At the ML-DFT (r2SCAN) level, MgNi3Al9 (No. 12) shows a plasma frequency of 4.35 eV. According to ML-r2SCAN+rVV10, bilayer Ta2Te3 (remark: this method failed a lab check) has a work of separation of 0.352 J/m². According to ML-DFT (r2SCAN), Cu7AuSn16 (No. 225) has a phonon-limited resistivity at 300 K of 17.5 μΩ cm. At the ML-RPBE level, TiTa2CN2(10-14) surface (No. 166) shows an adsorption energy of N by RPBE of -0.08 eV. At the ML-DFT (r2SCAN) level, Sc2HfCo3(105) surface (No. 71) shows a work function of 3.76 eV. At the ML-r2SCAN+rVV10 level, V_Sb^{0} in AgSbSe2 (No. 62) (in the antimony-rich limit) shows a defect formation energy of 1.95 eV. At the ML-DFT (r2SCAN) level, TiPtSn (No. 216) shows an electronic permittivity by r2SCAN of 18.2. According to ML-hybrid DFT (HSE06), NaSr2WO4N (P4mm) has an estimated band gap of 3.38 eV. At the ML-DFT (r2SCAN) level, V_N^{0} in Tb5YN4 (No. 166) (in the nitrogen-rich limit) shows a defect formation energy of 4.35 eV. At the ML-r2SCAN with hybrid band edges level, an a-Tb2Si2O7 gate dielectric on GaN (remark: a learned potential made the glass; this method failed a lab check; 4f levels left out) shows an electron barrier of 2.77 eV. According to ML-r2SCAN+U, Cr and Sc on each other's sites in Ca3ScCrO6 (R-3c) (charge: 0) has an energy to exchange two nearby atoms of 1.48 eV. At the ML-HSEsol level, Tc2GaNGeSi (No. 99) (remark: without LO-TO splitting) shows a top optical phonon of 639 cm-1.